Machine-learning estimates, not calculations

crystal  space group  system  functional  migration barrier [eV]
Sc2O3  Ia-3  Ta migration by the interstitial mechanism, bixbyite, charge +5  estimated r²SCAN  2.69
ZrO2  P42/nmc  Pt migration by the interstitial mechanism, tetragonal, charge 0  surrogate r²SCAN  1.52
4H-silicon carbide  -  vacancy-assisted diffusion of substitutional vanadium on C sites, net charge 0  estimated HSE  4.86
θ-aluminum oxide  -  Crᵢ diffusion, doubly positive  estimated r²SCAN  0.93